Machine-learning estimates, not calculations

When interstitial Te atoms [+2] in Al2O3 [C2/m] (θ-phase) is calculated with surrogate r2SCAN, the migration enthalpy is 0.81 eV.
We ran ML-r2SCAN on Pd_i(0) in CaF2 (fluorite-type) and found that its long-range migration barrier is 0.8 eV.
We ran ML-estimated r2SCAN on migration of interstitial Mn in MgO [Fm-3m] (rock-salt, charge +3) and found that its long-range migration barrier is 1.16 eV.
We ran ML-predicted r2SCAN on Cu interstitial carrying total charge -1 in SiC (4H) and found that its long-range migration barrier is 0.93 eV.
When bismuth migration by the vacancy mechanism in Pt [Fm-3m] (fcc, on Pt's site, paired with a vacancy of Pt) is calculated with ML-predicted r2SCAN, the migration barrier is 1.67 eV.
When Zn_Mo + V_Mo complex in Mo (bcc) is calculated with estimated r2SCAN, the long-range migration barrier is 1.49 eV.
When vacancy-mediated Fe diffusion in ZnSe [F-43m] (zinc-blende, on Zn's site, paired with a vacancy of Zn, charge -2) is calculated with surrogate HSE06, the migration energy is 1.35 eV.
We ran estimated r2SCAN on F_As with a neighbouring V_As in charge state -1 in GaAs [F-43m] (zinc-blende) and found that its rate-limiting migration barrier is 2.48 eV.
We ran estimated r2SCAN on interstitial La diffusion in SnO [P4/nmm] (tetragonal, charge +3) and found that its hopping barrier for long-range diffusion is 1.13 eV.
We ran estimated r2SCAN on interstitial Lu atoms, q = +3 in AlN (wurtzite) and found that its diffusion barrier is 1.55 eV.
We ran ML-r2SCAN on the Ga interstitial in the +1 charge state in AlAs (zinc-blende) and found that its migration barrier is 1.17 eV.
When substitutional Se on the O sublattice diffusing with a O vacancy, q = 0 in ZnO (wurtzite) is calculated with ML-r2SCAN, the migration barrier is 2.71 eV.
We ran estimated r²SCAN on interstitial vanadium diffusion in SiGe [F-43m, #216] (ordered zinc-blende, charge state +2) and found that its migration barrier is 1.48 eV.
When Ti on interstitial sites [+4] in Ge [Fd-3m] (diamond-cubic) is calculated with ML-r2SCAN, the rate-limiting migration barrier is 1.21 eV.
When Be migration by the vacancy mechanism in GaP [F-43m] (zinc-blende, on Ga's site, paired with a vacancy of Ga, charge -4) is calculated with surrogate HSE06, the diffusion barrier is 2.08 eV.
We ran estimated r2SCAN on interstitial Mo atoms with charge +3 in GeO2 [P3121] (α-quartz) and found that its migration barrier is 0.96 eV.